Crystal & Functional & Remark & Result \\
\hline
interface of InAlSb (In content 25%) with InAlSb (In content 75%) on InAs$_{0.5}$Sb$_{0.5}$(001) & ML-HSE06 + spin-orbit coupling & this method failed a lab check & conduction band lineup (In$_{0.75}$Al$_{0.25}$Sb measured from In$_{0.25}$Al$_{0.75}$Sb) -0.50 eV \\
interface of GaAsP (P content 6.25%) with In$_{0.6875}$Al$_{0.125}$Ga$_{0.1875}$P on InP(001) & ML-HSE06 + spin-orbit coupling & this method failed a lab check & conduction band lineup (In$_{0.6875}$Al$_{0.125}$Ga$_{0.1875}$P measured from GaAs$_{0.9375}$P$_{0.0625}$) 0.27 eV \\
interface of Si$_{0.6875}$Ge$_{0.1875}$Sn$_{0.125}$ with AlGaAs (Al content 75%) on Si$_{0.75}$Ge$_{0.25}$(110) & ML-HSE06 + spin-orbit coupling & this method failed a lab check & conduction band lineup (Al$_{0.75}$Ga$_{0.25}$As measured from Si$_{0.6875}$Ge$_{0.1875}$Sn$_{0.125}$) 0.26 eV \\
interface of In$_{0.25}$Al$_{0.5625}$Ga$_{0.1875}$As with Al$_{0.625}$Ga$_{0.375}$As$_{0.4375}$Sb$_{0.5625}$ on In$_{0.75}$Al$_{0.25}$As(001) & ML-HSE06 + spin-orbit coupling & this method failed a lab check & conduction band lineup (Al$_{0.625}$Ga$_{0.375}$As$_{0.4375}$Sb$_{0.5625}$ measured from In$_{0.25}$Al$_{0.5625}$Ga$_{0.1875}$As) 0.47 eV \\
interface of InGaP (In content 50%) with InGaP (In content 37.5%) on AlAs$_{0.1875}$P$_{0.8125}$(001) & ML-HSE06 + spin-orbit coupling & this method failed a lab check & conduction band lineup (In$_{0.375}$Ga$_{0.625}$P measured from In$_{0.5}$Ga$_{0.5}$P) 0.05 eV \\
interface of InAlAs (In content 62.5%) with GaAsSb (Sb content 81.25%) on Al$_{0.0625}$Ga$_{0.9375}$Sb(001) & ML-HSE06 + spin-orbit coupling & this method failed a lab check & conduction band lineup (GaAs$_{0.1875}$Sb$_{0.8125}$ measured from In$_{0.625}$Al$_{0.375}$As) 0.20 eV \\
In0.5625Al0.4375P/Al0.25Ga0.75As0.375P0.625 on In0.7Al0.3As(001) & ML-HSE06 + spin-orbit coupling & this method failed a lab check & conduction band lineup (Al$_{0.25}$Ga$_{0.75}$As$_{0.375}$P$_{0.625}$ measured from In$_{0.5625}$Al$_{0.4375}$P) -0.22 eV \\
interface of In$_{0.1875}$Al$_{0.125}$Ga$_{0.6875}$P with InAsSb (Sb content 6.25%) on AlAs$_{0.25}$Sb$_{0.75}$(001) & ML-HSE06 + spin-orbit coupling & this method failed a lab check & conduction band lineup (InAs$_{0.9375}$Sb$_{0.0625}$ measured from In$_{0.1875}$Al$_{0.125}$Ga$_{0.6875}$P) -0.55 eV \\
GaP0.3125Sb0.6875/Si0.09375Ge0.78125Sn0.125 on InP(001) & ML-HSE06 + spin-orbit coupling & this method failed a lab check & conduction band lineup (Si$_{0.09375}$Ge$_{0.78125}$Sn$_{0.125}$ measured from GaP$_{0.3125}$Sb$_{0.6875}$) -0.48 eV \\
interface of CdMgS (Cd content 25%) with In$_{0.125}$Al$_{0.6875}$Ga$_{0.1875}$As$_{0.75}$Sb$_{0.25}$ on GaAs(110) & ML-HSE06 + spin-orbit coupling & this method failed a lab check & conduction band lineup (In$_{0.125}$Al$_{0.6875}$Ga$_{0.1875}$As$_{0.75}$Sb$_{0.25}$ measured from Cd$_{0.25}$Mg$_{0.75}$S) 0.06 eV \\
interface of aluminum arsenide with InAlAs (In content 56.25%) on InP(110) & ML-HSE06 + spin-orbit coupling & this method failed a lab check & conduction band lineup (In$_{0.5625}$Al$_{0.4375}$As measured from AlAs) -0.27 eV \\
interface of InGaN (In content 25%) with In$_{0.1875}$Al$_{0.1875}$Ga$_{0.625}$N on GaN(10$\bar{1}$0) & ML-HSE06 + spin-orbit coupling & this method failed a lab check & conduction band lineup (In$_{0.1875}$Al$_{0.1875}$Ga$_{0.625}$N measured from In$_{0.25}$Ga$_{0.75}$N) 0.33 eV \\